Ba4SrFeW2O12 (P2/m), (111) surface | ML-r2SCAN+U+rVV10 | surface formation energy 1.0 J m⁻²
W(110) on a Li3PO4(110) (lithiophosphate structure) substrate | ML-r2SCAN+rVV10 with HSE06 band edges | Φ_Bn 4.2 eV
ordered Nb0.5Ta0.5Fe2 (C2/m, monoclinic) | ML-DFT (r2SCAN) | ω_p 3.8 eV
ScB12 on diamond(110) | ML-DFT (r2SCAN) | energy per unit interface area 3.4 J m⁻²
ZnAs(100)/Ca4P2O(001) heterojunction | ML-r2SCAN+rVV10 with HSE06 band edges | hole barrier from ZnAs into Ca4P2O 0.5 eV
amorphous Hf69Nb15Si13La3 oxide | ML-DFT (r2SCAN) (remark: a learned potential made the glass) | low-frequency dielectric constant 17
Ga7LaO12 (Im-3, cubic) | ML-r2SCAN and PBEsol+U | static k value 17
AlNOZn (R32, rhombohedral) | ML-DFT (r2SCAN) | formation enthalpy -1.6 eV/atom
InTa4Te8 (R3m, rhombohedral) | ML-hybrid DFT (HSE06) | estimated energy gap 0.3 eV
amorphous SiO2/HfO2 stack with an oxide layer whose cations are 50% silver and 50% thallium | ML-DFT (r2SCAN) (remark: a learned potential made the glass; this method failed a lab check; the HfO2 is largely crystalline) | V_t shift -1.01 V
Ca2O9SrTi3 (P4332, cubic) | ML-PBEsol+U | static k value 137
In0.5625Al0.125Ga0.3125P/ZnCdS (50% Zn) heterojunction, (001) orientation, at the in-plane lattice constant of AlAs0.0625P0.9375 | ML-HSE06 with spin–orbit coupling (remark: this method failed a lab check) | hole barrier from In0.5625Al0.125Ga0.3125P into Zn0.5Cd0.5S 1.0 eV
Ag2BSnTe4 (Fmm2) | ML-r2SCAN+rVV10 | ω_p 2.4 eV
Ba6Ag5Sn (Immm), (100) surface | ML-DFT (r2SCAN) | work function Φ 2.5 eV
Pr2O3 (praseodymium(III) oxide) (Pnma, orthorhombic), temp. 300 K | ML-DFT (r2SCAN) | isotopically pure lattice thermal conductivity 2.8 W/mK
R-3m PdCoO2(0001) on P6/mmm LaZn5(0001) | ML-r2SCAN+rVV10 (remark: this method failed a lab check) | work of separation 5.1 J m⁻²
Zn0.25Mg0.75S0.625Te0.375/In0.1875Al0.3125Ga0.5As0.875Sb0.125 heterojunction, (001) orientation, at the in-plane lattice constant of InP | ML-HSE06 with spin–orbit coupling (remark: this method failed a lab check) | hole barrier from Zn0.25Mg0.75S0.625Te0.375 into In0.1875Al0.3125Ga0.5As0.875Sb0.125 -0.9 eV
glassy C0.57Fe0.21Nb0.11Ta0.11 | ML-DFT (r2SCAN) (remark: a learned potential made the glass) | mass density 7.9 g/cm^3
(20-3) Ba15CdF24O4 surface (Cm, monoclinic) | ML-DFT (r2SCAN) | surface formation energy 0.4 J m⁻²
AgMg2 (I4/mmm, tetragonal), neutral missing Ag atom (v_Ag), Ag-rich growth conditions | ML-DFT (r2SCAN) | E_f 0.9 eV
LiZnAs (lithium zinc arsenide) (F-43m, cubic) | ML-DFT (r2SCAN) (remark: without LO-TO splitting) | maximum zone-center phonon frequency (no LO-TO splitting) 328 cm-1
cubic CdSe(110)/Cu2GeSe3(010) heterojunction | ML-r2SCAN+rVV10 with HSE06 band edges | hole barrier from CdSe into Cu2GeSe3 -0.9 eV
Ca2SiO4(010)/BaF2(110) heterojunction | ML-r2SCAN+rVV10 with HSE06 band edges | hole barrier from Ca2SiO4 into BaF2 2.8 eV
(100) Fe2S5SbSc surface (P21/m, monoclinic) | ML-r2SCAN+rVV10 | surface formation energy 0.4 J m⁻²